Surrogate-model predictions

{"compound": "monoclinic ZrO2", "system": "nearest-neighbor pair of a F interstitial and Se in place of one O atom", "method": "estimated HSE06", "remark": "shallow levels aren't counted", "energy of the +1/-1 transition below the conduction band bottom [eV]": 2.91}
{"compound": "4H-SiC", "space_group": "P63mc", "system": "K on C's site next to interstitial O", "method": "ML-HSE06", "remark": "shallow levels aren't counted", "transition level below conduction band (-2/-3) [eV]": 0.34}
{"compound": "θ-Al2O3", "system": "Se at a site normally held by O and N on the O sublattice side by side", "method": "surrogate HSE06", "remark": "shallow levels aren't counted", "charge transition level (+1/0) below the conduction band minimum [eV]": 3.92}